Estimated by a model fitted to DFT

crystal & theory & remark & result \\
\hline
P4/mmm K2PtCl4(111) on top of P4/mmm K2PdCl4(111) & surrogate r2SCAN+rVV10 & - & work of separation per unit area 0.5 J/m2 \\
film of In(101) on N-terminated ε-Fe2N-type Ta$_{2}$N(0001) & surrogate r2SCAN+rVV10 & this method has passed no lab check, and failed one on pairs that react & interface separation energy 1.13 J/m2 \\
rhombohedral LiPb(10$\bar{1}$1)/cubic BN(110) stack & surrogate r2SCAN+rVV10 & this method failed a lab check: work of separation & work of separation per unit area 1.1 J/m2 \\
tetragonal K$_{2}$MgH$_{4}$(001)/rhombohedral La$_{4}$Ti$_{3}$O$_{12}$(0001) stack & surrogate r2SCAN+rVV10 & - & work of separation per unit area 0.56 J/m2 \\
cubic KMgH$_{3}$(110)/orthorhombic CoAsS(120) stack & surrogate r2SCAN+rVV10 & - & work of separation per unit area 1.09 J/m2 \\
hexagonal FeSn(0001)/hexagonal Mg(0001) stack & surrogate r2SCAN+rVV10 & - & work of separation per unit area 2.23 J/m2 \\
rhombohedral Sb(0001)/cubic CdSe(111)A stack & surrogate r2SCAN+rVV10 & this method failed a lab check: work of separation & work of separation per unit area 0.38 J/m2 \\
tetragonal LuPO$_{4}$(110)/tetragonal Li$_{2}$CN$_{2}$(101) stack & surrogate r2SCAN+rVV10 & - & work of separation per unit area 0.72 J/m2 \\
cubic ErMg(110)/cubic YRh$_{2}$(110) stack & surrogate r2SCAN+rVV10 & - & work of separation per unit area 3.46 J/m2 \\
cubic TaN(100)/cubic TbN(100) stack & surrogate r2SCAN+rVV10 & this method failed a lab check: work of separation & work of separation per unit area 2.15 J/m2 \\
rhombohedral MgAl$_{2}$Se$_{4}$(0001)/cubic SrCl$_{2}$(111) stack & surrogate r2SCAN+rVV10 & - & work of separation per unit area 0.17 J/m2 \\
tetragonal InGaP$_{2}$(100) [zincblende (110)]/hexagonal LiO(10$\bar{1}$0) stack & surrogate r2SCAN+rVV10 & - & work of separation per unit area 0.31 J/m2 \\